compound  theory  remark  reversible work of separation per unit interface area [J m⁻²]
bilayer FeI2  ML-r2SCAN+rVV10  this method failed a lab check  0.216
bilayer Hf3TeI7  ML-r2SCAN+rVV10  this method failed a lab check  0.241
bilayer TaNi2Te2  ML-r2SCAN+rVV10  this method failed a lab check  0.371
bilayer Ta3IrSe8  ML-r2SCAN+rVV10  this method failed a lab check  0.342
bilayer LaBr2  ML-r2SCAN+rVV10  this method failed a lab check  0.201
bilayer MoMnTeO6  ML-r2SCAN+rVV10  this method failed a lab check  0.541
bilayer Ta2CuF12  ML-r2SCAN+rVV10  this method failed a lab check  0.287
bilayer RhS  ML-r2SCAN+rVV10  this method failed a lab check  0.521
bilayer HfSiTe  ML-r2SCAN+rVV10  this method failed a lab check  0.442
bilayer PbBr2  ML-r2SCAN+rVV10  this method failed a lab check  0.200
bilayer AgAuCl4  ML-r2SCAN+rVV10  this method failed a lab check  0.230
2L-ZrNF (SG 59)  ML-r2SCAN+rVV10  this method failed a lab check  0.353